Surrogate-model predictions

According to surrogate r2SCAN, Al_i, q = +3 in ZnTe (F-43m) (zinc-blende) has a migration enthalpy of 1.13 eV. According to ML-predicted HSE06, S substituting for O paired with Sr on the Hf site in HfO2 (Pca21) (remark: shallow levels aren't counted) has a ε(-3/-4) − E_V of 6.06 eV. According to ML-predicted HSE06, a complex of a Ti atom occupying a Si site and an extra, interstitial Li atom in β-Si3N4 (P63/m) (remark: shallow levels aren't counted) has a transition level for -1/-2 relative to the VBM of 5.44 eV. At the estimated HSE06 level, the Ca_Al-In_Al complex in wurtzite AlN (P63mc) shows a binding energy (positive if they attract) (Ca_Al(+1) + In_Al(0) → Ca_Al–In_Al(+1)) of -0.02 eV. According to ML-HSE06, a single Fe atom replacing Zn with one Y atom in place of a host Zn atom as its nearest neighbour in zinc-blende ZnSe has a binding energy (attraction positive) for Fe_Zn(0) + Y_Zn(+1) → Fe_Zn–Y_Zn(+1) of 0.14 eV. According to surrogate r2SCAN, Co atom at an interstitial site [0] in InGaAs2 (P-4m2) (ordered zinc-blende) has a migration barrier of 0.29 eV. According to ML-HSE06, Ca on Al's site next to Sn on Al's site in α-Al2O3 (R-3c) has a fixed-charge binding energy for Ca_Al(0) + Sn_Al(+1) → Ca_Al–Sn_Al(+1) of 0.29 eV. At the ML-predicted HSE06 level, the Cl_C-Fe_i pair in 4H-SiC (remark: shallow levels aren't counted) shows a (+3/+2) level measured from the valence band maximum of 1.43 eV. According to ML-predicted HSE06, Sr(i) in charge state +2 in zinc-blende CdTe has a migration barrier of 1.05 eV. At the estimated HSE06 level, a complex of Re replacing a Mo atom and Si in place of one S atom in 2H-MoS2 (P63/mmc) (remark: shallow levels aren't counted) shows a thermodynamic charge transition level (0/-1) from the valence band of 0.89 eV. According to estimated r2SCAN, the 0 state of mobile interstitial Ag in SiGe (ordered zinc-blende) has a rate-limiting migration barrier of 0.47 eV. According to ML-predicted HSE06, F substituting for O paired with a Ga interstitial in beta-Ga2O3 (remark: shallow levels aren't counted) has a +4/+2 level relative to the VBM of 3.04 eV.